ML-r2SCAN predicts that Fe7Ge2Rh3 (No. 44) has a plasma frequency of 4.10 eV.

ML-r²SCAN+rVV10 predicts that C19H16N2O (P-1) has an estimated band gap of 2.63 eV.

ML-r²SCAN and HSE06 predicts that PbB2O3F2 (No. 157) has a static permittivity of 12.2.

ML-r2SCAN predicts that CaAg2PdN (No. 132) has an estimated band gap of 0.00 eV.

ML-r²SCAN+rVV10 with HSE06 band edges gives Im-3m Nb(100) on R3m MoS2(0001) (remark: this method failed a lab check) an electron barrier of 0.66 eV.

ML-r²SCAN+rVV10 predicts that Al (100) on a BaWO4 (101) substrate (remark: this method failed a lab check) has a work of separation of 0.41 J/m².

ML-r²SCAN+rVV10 with HSE06 band edges predicts that Bi replacing Si (Bi_Si) in Al2SiTe (No. 122) (under the most favorable growth conditions for the defect) (remark: further charges may be stable) has a formation energy with Fermi level in mid gap of 0.70 eV.

ML-r2SCAN gives a (100) slab of CaSc3Ga4 (No. 123) a work function of 3.65 eV.

ML-HSE06+SOC predicts that the InxGa1−xAs (x = 0.25)–In0.875Ga0.125As0.6875P0.3125 heterointerface on a (001) InP substrate (remark: this method failed a lab check) has a hole barrier from the first layer into the second of 0.14 eV.

ML-r²SCAN with HSE06 band edges gives the CaPb3/Si (111) metal-semiconductor junction (remark: this method failed a lab check) an electron barrier of 0.47 eV.

an ML model of a dielectric-dependent hybrid+SOC gives SrHfO3/Ba0.5Sr0.5Hf0.75Ti0.25O3 on LaInO3(001) (remark: this method failed a lab check) an electron barrier from the first layer into the second of -1.54 eV.

ML-r2SCAN gives a (100) slab of USc5C5 (No. 12) a work function of 3.19 eV.